formula; space group; case; theory; remark; result
InxGa1−xAs (x = 0.1875)/In0.25Al0.75As0.3125P0.6875 interface, strained to InP (110); -; -; ML-HSE06 + SOC; this method failed a lab check; ΔE_v (In0.1875Ga0.8125As relative to In0.25Al0.75As0.3125P0.6875) 0.57 eV
GaN(000-1)/CrB2 interface; -; -; ML-r2SCAN with HSE06 band edges; this method failed a lab check; n-type Schottky barrier height 0.60 eV
Si(100)/ZrRu interface, with segregated C; -; -; ML-r2SCAN with HSE06 band edges; this method failed a lab check; n-type Schottky barrier height 0.35 eV
MnCoGa2; P4/mmm; -; ML-r²SCAN; -; plasma energy 4.61 eV
TiCr2Ag2AsS6; Cm, monoclinic; -; ML-r²SCAN; -; direction-averaged phonon thermal conductivity of the isotopically pure crystal at 300 K from the Boltzmann transport equation with r2SCAN 1.67 W m⁻¹ K⁻¹
Sc6Ir5In; Cmcm, orthorhombic; -; ML-r²SCAN; -; plasma energy 2.89 eV
Cs8SeI6; I4/mmm, tetragonal; (001) surface; ML-r2SCAN+rVV10; -; ionisation energy 3.71 eV
LaZrNbO6; P21/c, monoclinic; -; ML-PBE0; -; ε_∞ 4.25
Eu2O3; P-3m1, trigonal; -; ML-r²SCAN; -; electron effective mass 12.5 mₑ
Ni4PdCu; C2/m, monoclinic; -; ML-OFR2; -; estimated energy band gap 0.00 eV
ScMgRhAu; F-43m, cubic; -; ML-r²SCAN; -; formation energy from the elements -0.77 eV atom⁻¹
Sr2CaTi3O9; P4/mmm, tetragonal; F_O, in the growth that favours it most; ML-r2SCAN with HSE06 band edges; further charges may be stable; energy of defect formation with the Fermi level at the gap centre -1.67 eV